compound & space group & system & method & result \\
\hline
Zn2(VO4)(OH) & Pnnm & - & ML-r²SCAN & density 4.36 g/cm³ \\
tetragonal Ta$_{3}$Mn$_{15}$Zn$_{2}$InO$_{36}$ & I4$_{1}$md, #109 & at 300 K & ML-r²SCAN+U & isochoric heat capacity 2.92 MJ/(m³ K) \\
hexagonal SbF$_{5}$ & P6$_{3}$/mmc, #194 & - & ML-r²SCAN+rVV10 & vibrational free energy (298 K) 12 meV/atom \\
monoclinic BaCa$_{7}$Cu$_{4}$N$_{8}$ & C2/m, #12 & - & ML-r²SCAN & volume 15.7 Å³ per atom \\
orthorhombic VFeCo$_{3}$Au & Cmmm, #65 & - & ML-r²SCAN & lowest plasma frequency 2.92 eV \\
tetragonal LaGaN & P4/nmm, #129 & - & ML-r²SCAN & states at Fermi level 0.268 per eV per atom \\
monoclinic RuZn$_{2}$In & P2$_{1}$/m, #11 & - & ML-r²SCAN & lowest plasmon 14.4 eV \\
RbAgFe2Cl8 & R-3 & - & ML-r²SCAN+rVV10 & distance to the next valence band 0.000 eV \\
triclinic CaAc$_{2}$O$_{4}$ & P$\bar{1}$, #2 & - & ML-r²SCAN+U & predicted least direct gap slope with log volume -0.62 eV \\
Al2FeSn4S2O4F4 & Pnma & - & ML-r²SCAN shifted to the HSE06 gap & refractive index at 589 nm 2.27 \\
orthorhombic CsSnSb & Pnma, #62 & at 300 K & ML-r²SCAN & median lifetime (heat carriers) 8.0 ps \\
tetragonal Sr$_{2}$TiPd$_{4}$Sn$_{3}$ & P$\bar{4}$m2, #115 & - & ML-r²SCAN & states at Fermi level with spin-orbit coupling 0.527 per eV per atom \\